Estimated by a model fitted to DFT

- LiCl (100) grown on CdCN2 (01-12): surrogate r2SCAN+rVV10 work per unit area to separate the interface into two free surfaces 0.55 J/m^2
- Fm-3m Al(110) on P42/nmc HfO2(001): surrogate r2SCAN+rVV10 (remark: this method failed a lab check: work of separation) work per unit area to separate the interface into two free surfaces 1.23 J/m^2